Neural-network predictions for materials that may not exist (not simulated directly)

| compound | space group | case | functional | remark | result |
|---|---|---|---|---|---|
| amorphous Si76Co24 oxide | - | - | ML-r²SCAN+rVV10 | a learned potential made the glass | Young's modulus 64 GPa |
| AlB2-type YSi2(10-11)/CaSnF6(01-12) stack | - | - | ML-r²SCAN+rVV10 with HSE06 band edges | this method failed a lab check | electron barrier 0.86 eV |
| cubic FeSeO4 | #198 | - | ML-r²SCAN+U and HSE06 | - | static dielectric constant 7.6 |
| InBi(001)/Nb2Se3(10-1) | - | - | ML-r²SCAN+rVV10 | this method failed a lab check | work of separation 0.35 J/m² |
| a-Ge0.09Si0.06Sb0.3S0.55 | - | - | an ML model of a learned potential | - | density 3.59 g/cm³ |
| orthorhombic Mg3RhLa4 | #25 | - | ML-DFT (r2SCAN) | - | plasma frequency 2.60 eV |
| cubic ZnCu | #221 | - | ML-DFT (PBEsol) | - | phonon-limited resistivity at 300 K 4.03 μΩ cm |
| monoclinic Cu3P4O6F6 | #8 | - | ML-DFT (r2SCAN) | - | formation energy -1.98 eV per atom |
| orthorhombic Mo3Sc2O12 | - | Ta substitutional on O | ML-r²SCAN with HSE06 band edges | further charges may be stable | transition level above valence band (+1/0) 4.07 eV |
| La2ScNi9 | R-3m | - | ML-DFT (r2SCAN) | - | bulk modulus 134 GPa |
| Si0.625Ge0.375/Si0.65625Ge0.34375, coherently strained to (110)-oriented Si0.25Ge0.75 | - | - | ML-HSE06 with spin–orbit coupling | this method failed a lab check | hole barrier from the first layer into the second 0.02 eV |
| Hf3Ga/a-ZrO2 gate stack | - | - | ML-DFT (r2SCAN) | a learned potential made the glass; this method failed a lab check | effective work function 3.72 eV |
| a-Tb0.7Zr0.3O1.65 in contact with 1L-WS2 | - | - | ML-r²SCAN with hybrid band edges | a learned potential made the glass; this method failed a lab check; 4f levels left out | electron barrier 2.86 eV |
| trigonal Cu2SrSe6 | #157 | - | ML-r²SCAN+rVV10 | - | formation energy -0.49 eV per atom |
| monoclinic HgAg2GeTe2S2 | #5 | Ni substitutional on Ge | ML-DD-RSH-CAM | further charges may be stable | transition level above valence band (0/-1) 0.25 eV |
| tetragonal Al2HfSc9 | #123 | (110) slab | ML-DFT (r2SCAN) | - | surface energy 1.38 J/m² |
| tetragonal MoNi4V3Nb3 | #87 | - | ML-DFT (r2SCAN) | - | plasma frequency 2.66 eV |
| Se-doped Al at 900 K | - | - | ML-DFT (r2SCAN) | - | free energy of segregation to grain boundaries -0.87 eV |
| TiAl(101) coating on α-cristobalite-type SiO2(001) | - | - | ML-r²SCAN+rVV10 | this method failed a lab check | work of separation 2.34 J/m² |
| HgZn3Se4 | P31c | Zn on Se's site | ML-hybrid DFT (HSE06) | further charges may be stable | transition level above valence band (+1/0) 1.03 eV |
| triclinic SnCsSe3 | #2 | As substitutional on Se | ML-hybrid DFT (HSE06) | further charges may be stable | transition level above valence band (+1/0) 0.98 eV |
| monoclinic Sc2BaF8 | #12 | (11-1) slab | ML-DFT (r2SCAN) | - | ionization energy 9.12 eV |
| cubic Ga3CoRe2 | #213 | - | ML-DFT-LDA | - | formation energy -0.01 eV per atom |
| orthorhombic Ba2GeO4 | #55 | (010) slab | ML-r²SCAN+rVV10 | - | ionization energy 3.47 eV |
| 1L-SnSe on a Pd(111) electrode | - | - | ML-r²SCAN+rVV10 | - | unrelaxed work of separation 1.95 J/m² |
| Nb5Sn2Ge | I4/mcm | - | ML-DFT (r2SCAN) | - | shear modulus 86 GPa |
| monoclinic MoSr2O5 | #12 | Cl substitutional on O, in the growth that favours it most | ML-r²SCAN with HSE06 band edges | further charges may be stable | formation energy with Fermi level in mid gap 0.82 eV |
| a-Si0.81La0.19O1.91 | - | - | ML-DFT (r2SCAN) | a learned potential made the glass | static dielectric constant 6.87 |
| a-Sn0.16Ge0.03Si0.09S0.72 | - | - | ML-r²SCAN+rVV10 | a learned potential made the glass | formation energy -0.33 eV/atom |
| BiAl0.75Lu0.25O3/La0.5Y0.5ScO3, coherently strained to (001)-oriented SrTiO3 | - | - | an ML model of a dielectric-dependent hybrid with spin–orbit coupling | this method failed a lab check | electron barrier from the first layer into the second 2.62 eV |
| amorphous hafnium zirconium silicon oxynitride (Zr/(Hf+Zr+Si) = 0.4, Si/(Hf+Zr+Si) = 0.08, N/(N+O) = 0.15) | - | - | ML-r²SCAN+rVV10 | a learned potential made the glass | formation energy -3.32 eV/atom |
| ZrTe2(0001)/SrSi6N8(100) stack | - | - | ML-r²SCAN+rVV10 with HSE06 band edges | this method failed a lab check | electron barrier 2.02 eV |